ML estimates for known or invented materials (not first-principles results).

compound & space group & system & theory & remark & result \\
\hline
Cu$_{2}$Na$_{2}$S$_{4}$Th & C2/m, monoclinic & - & ML-r2SCAN & - & ion-clamped dielectric constant (r²SCAN) 5.83 \\
Hf$_{4}$O$_{2}$Pb & P6$_{3}$/mmc, hexagonal & (10-15) surface & ML-r2SCAN & - & WF 3.73 eV \\
Ga$_{0.5}$In$_{0.5}$As/Al$_{0.625}$In$_{0.375}$As heterojunction (substrate: GaAs(001)) & - & - & ML-HSE06 + SOC & this method failed a lab check & conduction band offset (In$_{0.375}$Al$_{0.625}$As relative to In$_{0.5}$Ga$_{0.5}$As) 0.61 eV \\
amorphous Si$_{0.56}$Y$_{0.28}$Sc$_{0.16}$O$_{1.78}$ & - & - & an ML model of a learned potential & - & mass density 3.34 g cm⁻³ \\
RbLiI2 & P4/nmm & - & ML-r²SCAN+rVV10 & - & average electron effective mass 0.34 mₑ \\
Si0.96875Sn0.03125/Si0.875Ge0.125 on GaAs(110) & - & - & ML-HSE06 + SOC & this method failed a lab check & conduction band offset (Si$_{0.875}$Ge$_{0.125}$ relative to Si$_{0.96875}$Sn$_{0.03125}$) 0.03 eV \\
Au$_{2}$Ga$_{2}$Zr & I4/mmm, tetragonal & - & ML-r2SCAN & - & E$_{form}$ -0.37 eV per atom \\
La$_{2}$Sb on InGaAs$_{2}$(001) & - & - & ML-r2SCAN & - & energy per unit interface area -1.62 J/m² \\